# Values estimated by a neural network for possibly hypothetical materials (not simulated directly)

- Te91Sn9 glass: ML-r2SCAN+rVV10 (remark: a learned potential made the glass) modulus of elasticity 20.9 GPa
- SiTe3 (space group P4/nmm): ML-r2SCAN+rVV10 formation enthalpy 0.10 eV/atom
- Zr3PN (space group Cmcm): ML-GGA-PBEsol estimated bandgap energy 0.00 eV
- V8Mn2Fe (space group C2/m), (20-1) surface: ML-r²SCAN electron work function 3.83 eV
- HfFe3 (space group P3m1), (11-20) surface: ML-r²SCAN electron work function 4.08 eV
- junction between β-(AlxGa1−x)2O3 (x = 0.25) and β-AlxIn1−xGaO3 (x = 0.75), coherently strained to (010)-oriented β-AlIn0.25Ga0.75O3: an ML model of a dielectric-dependent hybrid with spin–orbit coupling (remark: this method failed a lab check) CBO (second layer relative to the first layer) 0.02 eV
- a-Ta0.8Sc0.2O2.3 deposited on 1L-MoTe2: ML-r2SCAN with hybrid band edges (remark: a learned potential made the glass; this method failed a lab check) CBO (insulator relative to the semiconductor) 0.73 eV
- Ba2BeUO6 (space group Fm-3m), diffusion of interstitial Be, ion charge: 2, path: the easiest: ML-r2SCAN on a learned potential's paths migration barrier Em 0.77 eV
- (NH4)2Rb3Al4PF22 (space group P1): ML-r²SCAN ε_elec from r2SCAN 1.86
- Hf2Pd3P3 (001) surface (space group Pnma): ML-GGA-PBEsol electron work function 4.66 eV
- MgO/Bi2O3-doped HfO2 glass (11.6 mol% MgO and 5.8 mol% Bi2O3): ML-r2SCAN with HSE06's shift (remark: a learned potential made the glass; this method failed a lab check) estimated optical band gap Eg from the Tauc plot 4.55 eV
- Ga2O3-SiO2 glass (33.3 mol% SiO2, balance Ga2O3): ML-r2SCAN+rVV10 (remark: a learned potential made the glass) density (d) 4.50 g/cm3
- amorphous Al49Si25Ti20P6 oxide: ML-r2SCAN with HSE06's shift (remark: a learned potential made the glass; this method failed a lab check) estimated optical band gap Eg from the Tauc plot 4.47 eV
- KCoP3O9 (space group P-6c2), (10-12) surface: ML-r2SCAN+U ionization potential 6.19 eV
- crystalline IrSi gate on a-Al2O3, with 7 O/nm² at the interface: ML-r²SCAN (remark: a learned potential made the glass) rigid work of separation 2.63 J/m2
- amorphous Zr54Si46 oxide: ML-r2SCAN+rVV10 (remark: a learned potential made the glass) modulus of elasticity 94 GPa
- Hf3Sc2Pd6Pt9 (101) surface (space group P1): ML-r²SCAN surface energy σ 2.00 J/m2
- Ir2Si/ZnTe(110) stack: ML-r²SCAN interface energy per unit area 1.23 J/m2
- ZrSe3(001) contacted by FePt(100): ML-r2SCAN+rVV10 with HSE06 band edges (remark: this method failed a lab check) Ec − EF at the interface 0.12 eV
- Y2Nb3CoC6 (space group F222), C diffusion via vacancies, path: the easiest: ML-r2SCAN on a learned potential's paths migration barrier Em 2.22 eV
- La2Ni2Si2C (space group C2/m): ML-r²SCAN incompressibility 91 GPa
- Tl3Ag6Te4As3Se8 (102) surface (space group P2_1): ML-r²SCAN ionization potential 5.07 eV
- Ba4Ir3ZrO12 (space group R-3m): ML-HSE06 estimated bandgap energy 0.40 eV
- AgBiBr4 (space group P2/m): ML-evGW0 estimated bandgap energy 2.98 eV
- Hg2Ga3O7 (001) surface (space group P2_1/m): ML-r²SCAN surface energy σ 0.44 J/m2
- BaZn2Si2O7 (space group Cmcm), Ni dopant on a Zn site: ML-HSE06 (remark: further charges may be stable) (0/+) defect level above the top of the valence band 1.03 eV
- YCuTeS (102) surface (space group Pnma): ML-r2SCAN+rVV10 ionization potential 4.90 eV
- FrSnCl3 (space group P21/c), (100) surface, from the bulk band edges: ML-HSE06 ionization potential 5.82 eV
- amorphous Mo78Al22: ML-r²SCAN (remark: a learned potential made the glass) ΔE_form 0.15 eV/atom
- F-type Sm2Si2O7, temp. 300 K: ML-r²SCAN lattice thermal conductivity κl in the absence of isotopic disorder 1.72 W/mK
- InLuSe (space group P2_1/c), interchange of one In atom and one Lu atom, charge: 0: ML-r²SCAN energy cost of swapping two nearby atoms 2.45 eV
- amorphous Al71Zr11La11Y7 oxide: ML-r²SCAN (remark: a learned potential made the glass) low-frequency dielectric constant 12.8